Neural-network predictions (not simulated directly).

When a Fe(110) coating on MgTiO3(0001) (ilmenite structure) is calculated with ML-r2SCAN+rVV10 with HSE06 band edges, the Schottky barrier Φn is 1.0 eV. When Ir with Ni in solid solution (650 K) is calculated with ML-r2SCAN, the free energy change per solute atom on segregation from the bulk to grain boundaries is -0.2 eV. We ran ML-r2SCAN on La2Pd2O5 (#84) and found that its orientation-averaged linear expansion coefficient α(300 K) is 8 ×10⁻⁶ K⁻¹. We ran ML-r2SCAN on a neutral missing Mg atom in Li2MgPdO4 (#10) (magnesium-rich environment) and found that its formation enthalpy is 8.2 eV. We ran ML-r2SCAN on non-crystalline Cu51Zr49 (remark: a learned potential made the glass) and found that its material density is 7.4 g/cm^3. When ScSeI (R3) is calculated with ML-r2SCAN+rVV10, the E_form is -1.7 eV/atom. We ran ML-r2SCAN+rVV10 on the (201) face of Mg2TaN3 (#15) and found that its ionisation energy is 4.9 eV. When P-3m1 BaMg2As2(0001) on P3221 SiO2(01-11), fit 3 is calculated with ML-r2SCAN+rVV10 with HSE06 band edges, the Ev(film) - Ev(substrate) is 4.3 eV. We ran ML-r2SCAN with HSE06 band edges on a missing S atom in Rb2Rh2US6 (#5) (in the growth limit that most favours this defect) (remark: further charges may be stable) and found that its formation energy with the Fermi level at midgap is 1.5 eV. When ZrCoSi2 (#64) is calculated with ML-r2SCAN, the modulus of elasticity in shear is 103 GPa. We ran ML-r2SCAN on the (112) face of DyPdAuGa2 (#119) and found that its WF is 4.2 eV. When S on the O site in GeSi2O6 (#15) is calculated with ML-r2SCAN with HSE06 band edges (remark: further charges may be stable), the acceptor ionization energy (0/1-) is 6.3 eV. We ran ML-r2SCAN on a TiSi contact to CdZnTe2(001) and found that its areal energy density of the interface is 0.9 J/m^2. We ran ML-r2SCAN, quasi-harmonic to first order on CaGaAlO4 (#91) and found that its average linear CTE at 300 K (r2SCAN) is 7 ×10⁻⁶ K⁻¹. When Ba4MgSe5 (#87) is calculated with ML-r2SCAN+rVV10, the mh* is 1.1 m_e. When Li6Mg9Sb8 (#44) is calculated with ML-r2SCAN, the modulus of elasticity in shear is 26 GPa. We ran ML-r2SCAN+U+rVV10 on Ti(SbF3)2(SbF6)2 (#14) and found that its modulus of elasticity in shear is 13 GPa. We ran ML-r2SCAN+rVV10 on Y7Hg2Te2 (#44) and found that its predicted band gap is 0.0 eV. When interstitial Ga in CuGaTe2 (I-42d) is calculated with ML-r2SCAN+rVV10 with HSE06 band edges (remark: further charges may be stable), the acceptor ionization energy (0/1-) is 1.3 eV. When VSe2/1L-h-BN is calculated with ML-r2SCAN+rVV10 with HSE06 band edges (remark: this method failed a lab check), the Schottky barrier Φn is 3.9 eV. When NiSn(H2PO2)6 (#148) is calculated with ML-r2SCAN+rVV10 (remark: without LO-TO splitting), the highest phonon wavenumber at q = 0 (without LO–TO splitting) is 2662 cm-1. We ran ML-r2SCAN on a learned potential's paths on migration of the Sr interstitial in Sr5(NbO4)3F (#176) (ion charge: 2, path: the easiest) and found that its barrier height for migration is 0.9 eV. We ran ML-HSE06, on the structure from r2SCAN on NaRhSiO4 (#11) and found that its HSE06 electronic dielectric constant is 3.6. We ran ML-r2SCAN on Mo3Cd on amorphous ZrO2 with 4.5 O/nm² between them (remark: a learned potential made the glass; this method failed a lab check) and found that its effective work function is 4.3 eV.